Estimates, from a fitted model

# ML-estimated thermal conductivity [W m⁻¹ K⁻¹]; ML-estimated enthalpy of formation [eV/atom]
Ti4CrS8, 1.9, -1.5
Ca0.72Sr0.28Co1.92As2, 13, -0.63
Ga0.59Bi1.41Se3, 0.55, -0.45
CsY(WO4)2, 2.5, -2.7
NaTbSe2, 2.5, -1.9
TlS4Cu3, 2.3, -0.28
Ge0.15Pd0.85Se2, 2.6, -0.29
RbLiSe, 1.6, -1.4
NaErTe2, 1.7, -1.5
Li10SbAs3Se11, 0.79, -0.9
RbTbCdS3, 1.3, -1.7
ScNiO, 17, -2.1
C2/c K2GeO3, 2.5, -2.1
NaFe1.76V0.24PO12S2, 3.3, -1.9
P-31c Zn3Ge2Te6, 1.5, -0.34
P-62m RbSr0.24Ca0.76CO3F, 1.4, -2.6
ZnH4SO6, 1.3, -1.4
I-4 Be2P4SiGe, 36, -0.42
RbSrAs, 1.1, -0.9
SrGeSbSe3F, 0.62, -1.3
RbY(WO4)2, 2.8, -2.7
KY(MoO4)2, 3.1, -2.5
Ca0.1Ba0.9F2, 3.1, -4.2
YCoAs, 2.8, -1.0
KRb2I3, 1.3, -1.7
YbSmTe3, 0.8, -1.5
TaSe0.31Te3.69Cu3, 2.6, -0.35
Ni2Ge, 22, -0.31
LiSrF3, 3.5, -3.8
Ca4YFe3O10, 3.9, -2.8
Ti0.65Zr0.35Te2, 4.3, -0.9
VGeSe3, 2.8, -0.63